Machine-learning estimates, not calculations

formula, functional, interfacial work of separation [J/m2]
monoclinic HfZrO4 (102) [ferroelectric hafnia (210)]/HfO2 (011) [Pbca] interface, ML-r2SCAN+rVV10, 3.53
P4/mmm MnPd(001) on Pnma Ir3Si4(100), ML-r2SCAN+rVV10, 3.72
B2 HoMg (100)/cubic Fe4N (100) interface, ML-r2SCAN+rVV10, 3.37
cubic GaAs (110)/tetragonal Ba2CaWO6 (101) interface, ML-r2SCAN+rVV10, 0.51